# Neural-network predictions for possibly hypothetical materials (not calculations)

Within ML-r²SCAN, the (100) surface plane of cubic PaCo₂Zn (Fm3̄m, #225) is found to have a work function Φ of 3.90 eV. Within ML-r²SCAN, the (112) surface of La5Hf6Sn4Bi2As (P-4m2) is found to have a work function Φ of 3.44 eV.